Estimated by a model fitted to DFT

crystal, theory, remark, ideal work of separation [J/m²]
Im-3m Ta(110) on Pm-3m LaPb3(111), estimated r²SCAN+rVV10, -, 2.53
tetragonal W2B(211)/cubic AgBr(100) interface, estimated r²SCAN+rVV10, this method failed a lab check: work of separation, 1.57
cubic ZrRu(100)/α-Ge3N4(10-10) interface, estimated r²SCAN+rVV10, this method failed a lab check: work of separation, 4.15
cubic V3Ge(110)/trigonal CdAs2O6(10-11) interface, estimated r²SCAN+rVV10, this method failed a lab check: work of separation, 4.33
tetragonal TiGa3(112)/orthorhombic ZnSiN2(010) interface, estimated r²SCAN+rVV10, this method failed a lab check: work of separation, 2.23
P6/mmm CoSn(10-10) on P42/mnm SnO2(110), estimated r²SCAN+rVV10, this method failed a lab check: work of separation, 1.51
P-3m1 Pr2O2Se(0001) on Ibam Ba2ZnBi2(110), estimated r²SCAN+rVV10, -, 0.48
cubic SrPd2(111)/B2 PrCd(110) interface, estimated r²SCAN+rVV10, -, 1.85